At the ML-r2SCAN meta-GGA level, IrNbTiV in Pmmm, orthorhombic shows a volume-normalised absorption cross-section of a small spherical particle in water over 400–700 nm of 10.5 μm²/μm³. According to ML-r2SCAN meta-GGA, AlIn2Y9 in Pbam, orthorhombic has a volume-normalised absorption cross-section of a small spherical particle in water over 400–700 nm of 22.5 μm²/μm³. At the ML-r2SCAN meta-GGA level, Mn6Ga3CoRu2 in P-6 shows a volume-normalised absorption cross-section of a small spherical particle in water over 400–700 nm of 12.4 μm²/μm³. At the ML-r2SCAN meta-GGA level, Co8Li3NbNi7 in Pmmn, orthorhombic shows a volume-normalised absorption cross-section of a small spherical particle in water over 400–700 nm of 13.1 μm²/μm³.